Neural-network predictions for possibly hypothetical materials

[ML-r2SCAN+U] (0001)-oriented MnHfO₃ surface in R3̄, rhombohedral: ionization energy = 4.84 eV
[ML-r²SCAN] (112̄0)-oriented SrCaNi₄Ge₂ surface in P6̄m2, hexagonal: work function = 3.63 eV
[ML-r²SCAN] amorphous SiO2/HfO2 with an oxide layer of 75% Li and 25% Sn (remark: a learned potential made the glass; this method failed a lab check; the HfO2 is largely crystalline): threshold shift = -0.705 V
[ML-HSEsol] HgCdS2 in R3m: electronic permittivity = 6.59